Crystal; Space group; Theory; Shear modulus [GPa]
Ba3Gd12MgSc24Ni8; P4mm; ML-r2SCAN; 21.9